Machine-learning estimates

[ML-r2SCAN+rVV10] I4/mcm Cr5B3(112) on Fm-3m Pb(110) (remark: this method failed a lab check): interface separation energy = 2.6 J/m2
[ML-r2SCAN+rVV10 with HSE06 band edges] NiAl(110)/NaTmS2(0001) stack (remark: this method failed a lab check; 4f levels left out): n-SBH = 2.8 eV
[ML-r2SCAN+rVV10 with HSE06 band edges] P-3m1 Ta2C(10-10) on Fm-3m CaS(100) (remark: this method failed a lab check): n-SBH = 0.4 eV
[ML-r2SCAN, quasi-harmonic to first order] trigonal Mg(OH)Br [#156]: r2SCAN-calculated average linear thermal expansivity at T = 300 K = 18 ×10⁻⁶ K⁻¹